ML-DFT-r2SCAN gives PtGe₁₁O₂₄ (space group C2, monoclinic) an effective mass (holes) of 8.5 m0.

ML-r2SCAN+rVV10 with HSE06 band edges predicts that fcc Pt(100) on orthorhombic AlInN₂(100) [wurtzite (11-20)], fit 3 (remark: this method failed a lab check) has an electron Schottky barrier of 1.00 eV.

ML-r2SCAN+D4 gives LiCd₄Cl₅O₆ (space group P2/c, monoclinic) a formation energy of -1.08 eV atom⁻¹.

ML-r2SCAN+rVV10 gives amorphous Si₀.₈Nb₀.₂O₀.₃₃₂N₁.₁₇₈ (remark: a learned potential made the glass) a mass density ρm of 3.53 g cm⁻³.

ML-DFT-r2SCAN predicts that the (102) surface of Fe2NiPt (space group P4/mmm) has a work function of 4.87 eV.

ML-DFT-r2SCAN gives YAgSeTe (space group P4mm, tetragonal) (temperature: 300 K) an isotope-pure lattice thermal conductivity (LTC) of 1.00 W/mK.

an ML model of a learned potential gives amorphous (GeO₂)₀.₉₇₄(La₂O₃)₀.₀₂₆ a ρ_mass of 3.33 g cm⁻³.

ML-DFT-r2SCAN predicts that Sc₂CrIn₂O₉ (space group P3̄1c, trigonal) (temperature: 300 K) has an isotope-pure lattice thermal conductivity (LTC) of 3.4 W/mK.